Estimates, from a fitted model

# ML-estimated melting temperature [kelvin]; ML-estimated formation enthalpy [eV per atom]; ML-estimated bulk modulus [GPa]
CuSn3S7 1000 -0.47 48
RbSePGe (#14) 940 -0.63 22
LuPr 1400 -0.09 39
Te5Ag2 690 -0.05 34
Y2Cu6C2Br5 990 -0.66 41
InBSe3 1000 -0.44 34
CsDyTe3Cd 1300 -1.21 20
Ge2Rh3SZr (#12) 1700 -0.83 160
Y0.3Sc0.7S (Fm-3m) 2200 -2.19 110
Cs3PrBr6 1000 -2.18 13
NiB2 1700 -0.15 240
Fe2SeO6 1200 -1.28 120
Cs5NdGeCl12 810 -2.13 14
CaP3O3F11 480 -3.01 18
TaNS 1900 -1.15 110
Na5NBr2 900 -0.95 24
Sc2Au5F21 590 -1.92 19
Gd6Fe2In 1200 -0.24 48
AlFe2 (#194) 1600 -0.21 140
DyAl3S12 980 -1.03 27
Rb8Tl10Zn (P4/nnc) 670 -0.20 15
Ca5B3 1400 -0.29 40
MnAs2 1100 -0.27 68
SiPSe3 820 -0.37 27
Ca3Ho2AsCl9 1000 -2.48 31
TaAl2 2000 -0.27 150
NdYO3 2500 -3.84 150
LiCdF3 1100 -2.69 69
ZrPt2 2200 -1.02 200
K2Ti(AsS3)2 840 -0.93 24
F (fluorine) (#64) 76 -0.22 3.9
Yb4Al23Pd6 1400 -0.58 100